## Cu3Au (111)/CaTiO3 (001) (orthorhombic perovskite type)
ML-r2SCAN+rVV10 results
remark: this method failed a lab check
work of adhesion (limited to the metal's work of cohesion): 0.88 J m⁻²

## Cu2 Mn1 Rh4 Sn2 [I4/mmm]
ML-DFT (r2SCAN) results
interband imaginary permittivity ε″ at 3 eV: 12.1